Machine-learning estimates for known or invented materials (not first-principles results):

With ML-r²SCAN, we obtain for Ga and Zr on each other's sites in Zr3Ga3C (Fd-3m) (charge: 0) a formation energy of a close antisite pair of 3.28 eV.